Estimates, from a fitted model

For each compound: ML-estimated band gap [electron volts]; ML-estimated T_m [K]; ML-estimated total thermal conductivity [W/(m K)]
Dy₃SiAg₃S₈, 2.4 1392 0.64
Sr₀.₀₃Eu₀.₉₇H₂, 1.8 1108 3.32
TmV₂SbO₈, 1.7 1695 2.63
Ge₀.₄₄Sn₀.₅₆S, 1.3 914 0.95
CeInS₃, 1.2 1500 1.04
SmNb₀.₃Ta₀.₇O₄, 4.5 2143 2.19
NaTbO3, 3.7 1438 2.29
BaSrPr₂S₅, 2.6 1850 0.93
BaP₂Se₆, 2.4 963 1.00
Ga₀.₂₆Sb₁.₇₄Se₀.₀₆, 0.41 704 1.64
KFe₃BAs₃O₁₄, 2.4 1198 3.17
monoclinic Yb₄EuIn₃Se₁₂ (space group #15), 1.2 1337 0.97
Sr0.2Ca0.8NbNO2, 2.2 1817 2.52
Cu₀.₆Mg₀.₄WO₄, 2.3 1537 3.22
CsIn(SeO₃)₂, 4.6 1073 1.49
La₀.₉₁Ba₀.₀₉CoO₃, 0.61 1928 4.13
Pb0.8Sr0.2S, 1.2 1361 0.93
In₁.₇Ga₀.₃CuS₃.₅, 1.6 1239 2.10
La₃AgGeO₇, 3.9 1878 1.40
SmI6, 1.6 607 0.496
AgNaCrO4, 1.9 864 1.24
BaPd(BrO₃)₄, 2.3 607 1.47
Sn₄SO₆, 2.6 1434 6.3
K₂TaAgTe₄, 1.5 940 0.66